{"formula": "ordered Hg0.5Zn0.5S", "sg": "Pmn21, No. 31", "case": "Fe replacing Hg, at the allowed chemical potentials that minimize its formation energy", "xc": "ML-r2SCAN with HSE06 band edges", "remark": "further charges may be stable", "formation energy ΔEf with the Fermi level at the center of the bandgap [eV]": 0.09}
{"formula": "MnUSe3", "sg": "Cmcm, No. 63", "case": "La replacing U, at the allowed chemical potentials that minimize its formation energy", "xc": "ML-r2SCAN with HSE06 band edges", "remark": "further charges may be stable", "formation energy ΔEf with the Fermi level at the center of the bandgap [eV]": 0.52}
{"formula": "Cd2ZnSe3", "sg": "Imm2, No. 44", "case": "Al replacing Zn, at the allowed chemical potentials that minimize its formation energy", "xc": "ML-r2SCAN+rVV10 with HSE06 band edges", "remark": "further charges may be stable", "formation energy ΔEf with the Fermi level at the center of the bandgap [eV]": -0.54}
{"formula": "GdMnAsPbO6", "sg": "C222, No. 21", "case": "Mn vacancy, at the allowed chemical potentials that minimize its formation energy", "xc": "ML-r2SCAN with HSE06 band edges", "remark": "further charges may be stable", "formation energy ΔEf with the Fermi level at the center of the bandgap [eV]": 0.63}
{"formula": "ordered Ga0.25Al0.75N", "sg": "Pm, No. 6", "case": "Si replacing Al, at the allowed chemical potentials that minimize its formation energy", "xc": "ML-r2SCAN with HSE06 band edges", "remark": "further charges may be stable", "formation energy ΔEf with the Fermi level at the center of the bandgap [eV]": -0.22}
{"formula": "Cu2ZnSiTe2S2", "sg": "C2", "case": "Pm on Cu's site, in the growth that favours it most", "xc": "ML-r2SCAN with HSE06 band edges", "remark": "further charges may be stable", "formation energy ΔEf with the Fermi level at the center of the bandgap [eV]": 3.51}
{"formula": "BeGeP2", "sg": "I-42d, No. 122", "case": "Rh replacing Be", "xc": "an ML model of the study of a defect (r2SCAN, against HSE06's band edges)", "remark": "further charges may be stable", "E_form (mid-gap Fermi level, growth conditions favoring the defect) [eV]": 2.22}
{"formula": "Sb2(MoO4)3", "sg": "P21/c", "case": "O vacancy, in the growth that favours it most", "xc": "ML-r2SCAN with HSE06 band edges", "remark": "further charges may be stable", "formation energy ΔEf with the Fermi level at the center of the bandgap [eV]": 0.72}
{"formula": "Li8PtO6", "sg": "R-3", "case": "interstitial H", "xc": "an ML model of the study of a defect (r2SCAN, against HSE06's band edges)", "remark": "further charges may be stable", "E_form (mid-gap Fermi level, growth conditions favoring the defect) [eV]": 1.66}
{"formula": "KCuPrO3", "sg": "P21", "case": "O vacancy, in the growth that favours it most", "xc": "ML-r2SCAN with HSE06 band edges", "remark": "further charges may be stable", "formation energy ΔEf with the Fermi level at the center of the bandgap [eV]": 1.32}
{"formula": "Sc2GeSe4", "sg": "Fd-3m, No. 227", "case": "In replacing Sc", "xc": "an ML model of the study of a defect (r2SCAN+rVV10, against HSE06's band edges)", "remark": "further charges may be stable", "E_form (mid-gap Fermi level, growth conditions favoring the defect) [eV]": -0.06}
{"formula": "Ho2Si2O7", "sg": "P21/c, No. 14", "case": "N replacing O", "xc": "an ML model of the study of a defect (r2SCAN, against HSE06's band edges)", "remark": "further charges may be stable", "E_form (mid-gap Fermi level, growth conditions favoring the defect) [eV]": 1.60}